Rough figures, taken from calculations and perturbed at random.

At the approximate r²SCAN level, the lowest obtained energy ΔE_min at 4.9 Å defect spacing and charge +2, measured from the closest-pair configuration for a complex of a substitutional tin impurity at the indium site and a substitutional sulfur impurity at the phosphorus site in cubic indium(III) phosphide (F-43m, #216) is -0.48 eV.
The table lists the approximate r²SCAN interface segregation energy with respect to a bulk-like site in GaP for an interstitial fluorine impurity at the film-substrate interface of GaP on Si(001) (1.69×10¹⁴ atoms/cm²) as about -0.6 eV.
In the approximate r2SCAN+rVV10 with HSE06 band edges description of cubic AlAs(110) on SiO2(100) [P4_12_12], the band offset VBM(film) − VBM(substrate) is 2.53 eV.
Our approximate r2SCAN+rVV10 with HSE06 band edges estimate of the band offset VBM(film) − VBM(substrate) for P31c Si3N4(10-10) on F-43m GaN(110) is about -0.4 eV.
For a system consisting of F-43m AlAs(110) on P3121 BaZnO2(01-12), the approximate r2SCAN+rVV10 work per unit area to separate the interface into two free surfaces is about 2.2 J/m².
We consider the hexagonal WN(0001)/orthorhombic NaMgF3(001) interface (remark: this method failed a lab check: a barrier's change between two metals on one substrate), for which the approximate r2SCAN+rVV10 with HSE06 band edges p-type Schottky barrier height is about 7.08 eV.
Here the (0/-) charge transition level above the VBM for B on N's site next to B on N's site in h-BN (P63/mmc) is given by approximate PBE0 as about 4.5 eV.
The metastable (+/0) charge transition level below the CBM that approximate HSE assigns to a complex of a missing lanthanum atom and a substitutional silicon impurity at the lanthanum site in hexagonal lanthanum(III) oxide (remark: the host may rearrange around Si_La–v_La(+1); the host may rearrange around Si_La–v_La(0); Si_La–v_La can rearrange into a lower defect) is 3.69 eV.
Approximate r²SCAN predicts the lowest obtained energy ΔE_min at 5.67 Å defect spacing and charge +2, measured from the closest-pair configuration for a complex of a substitutional indium impurity at the gallium site and arsenic on the gallium site in zinc-blende gallium(III) arsenide (F-43m, #216) to be -0.21 eV.
At the approximate r²SCAN level, the lowest obtained energy ΔE_min at 5.45 Å defect spacing and charge +1, measured from the closest-pair configuration for a complex of a substitutional selenium impurity and a substitutional indium impurity in diamond cubic silicon is about 1.2 eV.
Within approximate r2SCAN+rVV10 with HSE06 band edges, the band offset VBM(bottom layer) − VBM(top layer) for 1L-MoTeS/1L-Mo0.75W0.25S2 (remark: this method failed a lab check: barrier for holes) comes to about -0.5 eV.
For the n-type Schottky barrier height of RuO2 on 3C-SiC(110) (remark: this method failed its lab check), approximate r2SCAN with HSE06 band edges yields 1.11 eV.
Modelling a complex of interstitial lithium and a substitutional carbon impurity at the oxygen site in monoclinic hafnium dioxide (remark: some electrons of Li_i(-1) may be the host's own) with approximate HSE, one finds that the pair binding energy for n-type limit, E_F = E_c (> 0 is attractive) is about 0.10 eV.
